Approximate values from a learned model for known or invented materials (not calculations)

ML-r²SCAN+U run on CoMn₄O₈ in C2/m finished: formation energy = -1.8 eV atom⁻¹